Values estimated by a neural network for materials that may not exist.

Q: What does ML-RPBE give for Al<sub>5</sub>IrP(001) surface (P4/mmm)?
A: The H adsorption energy (RPBE) is -0.1 eV.

Q: What does ML-DFT (PBEsol) give for C2H5O2N (P21) (remark: without LO-TO splitting)?
A: The ω<sub>max</sub>(Γ) is 3337 1/cm.

Q: What does ML-r2SCAN+rVV10 give for BrF<sub>2</sub>SbSr<sub>3</sub> (Pmm2)?
A: The hole eff. mass is 0.5 m_0.

Q: What does ML-r2SCAN with HSE06 band edges give for La<sub>Ca</sub> in C<sub>2</sub>CaO<sub>6</sub>Sr (Pmc2<sub>1</sub>) (in the growth that favours it most) (remark: further charges may be stable)?
A: The formation energy with the Fermi level at midgap is 0.4 eV.

Q: What does ML-DFT (r2SCAN) give for Ca8InN4 (I4/m)?
A: The bulk modulus B<sub>0</sub> is 51 GPa.

Task: estimate the ML-hybrid DFT (HSE06) result for Na2LaMg2As3 (Amm2).
Answer: estimated electronic band gap 1.4 eV

Q: What does ML-r2SCAN+rVV10 give for InLaSe<sub>3</sub> (Cmc2<sub>1</sub>)?
A: The hole eff. mass is 0.9 m_0.

Task: estimate the ML-DFT (r2SCAN) result for BaIr3Zn2 (P6/mmm).
Answer: ħω_p 3.8 eV

Task: estimate the ML-r2SCAN+rVV10 with HSE06 band edges result for the C (111) (Fd-3m)/SnF<sub>3</sub> (111) (Fm-3m) heterojunction.
Answer: VBO (film − the substrate) 0.1 eV

Q: What does ML-r2SCAN on a learned potential's paths give for Sc migration by the vacancy mechanism in ScAlGe (Cmcm) (path: the easiest)?
A: The migration energy ΔE<sub>m</sub> is 2.0 eV.

Q: What does ML-DFT (r2SCAN) give for the (310) surface of Au2Ir (Fm-3m)?
A: The vacuum work function is 5.2 eV.

Q: What does ML-r2SCAN with HSE06 band edges give for Bi on S's site in C4H7N3O4S (P21/c) (remark: further charges may be stable)?
A: The (-/0) CTL above the VBM is 2.3 eV.

Task: estimate the ML-DFT (r2SCAN) result for C<sub>5</sub>Co<sub>2</sub>V<sub>4</sub> (C2/m).
Answer: estimated electronic band gap 0.0 eV

Task: estimate the ML-G0W0 with spin-orbit coupling result for TlBaSbTeO6 (P4/nmm).
Answer: estimated electronic band gap 2.5 eV

Q: What does ML-r2SCANh give for Zn16Si16O31H (P1)?
A: The enthalpy of formation is -2.1 eV per atom.

Q: What does ML-DFT (r2SCAN) give for NiSc<sub>4</sub>ZnZr<sub>2</sub> (R-3m)?
A: The modulus of rigidity is 40 GPa.

Q: What does ML-r2SCAN with hybrid band edges give for a film of amorphous Sc<sub>0.6</sub>B<sub>0.4</sub>O<sub>1.5</sub> on GaN (remark: a learned potential made the glass; this method failed a lab check)?
A: The electron barrier height is 2.7 eV.

Task: estimate the ML-r2SCAN with HSE06 band edges result for the GaN (0001)/Sc<sub>3</sub>In interface (remark: this method failed a lab check).
Answer: n-type barrier height 0.9 eV

Q: What does ML-r2SCAN+rVV10 give for Cd<sub>5</sub>OS<sub>4</sub> (Cmc2<sub>1</sub>)?
A: The effective mass of electrons is 0.16 m_0.

Q: What does ML-DFT (r2SCAN) give for Ga<sub>3</sub>Mn(112) surface (P4<sub>2</sub>/mnm)?
A: The surface energy is 1.1 J/m².

Task: estimate the ML-r2SCAN and r2SCAN+rVV10 result for Ag<sub>6</sub>AlGa<sub>3</sub>In<sub>2</sub>O<sub>12</sub> (I-4).
Answer: high-frequency dielectric constant 5.0

Q: What does ML-r2SCAN+rVV10 give for glassy Si–B–C (24 at.% Si, 18 at.% B and 58 at.% C, 2.917 g/cm3) (remark: a learned potential made the glass)?
A: The ΔE<sub>f</sub> is 0.3 eV per atom.

Task: estimate the ML-DFT (r2SCAN) result for GaNTi<sub>2</sub> MAX phase (remark: without LO-TO splitting).
Answer: ω<sub>max</sub>(Γ) 599 1/cm

Q: What does ML-DFT (r2SCAN) give for B<sub>2</sub>Mo<sub>3</sub> (P4/mbm)?
A: The average linear thermal expansion coefficient at 300 K is 6 ppm/°C.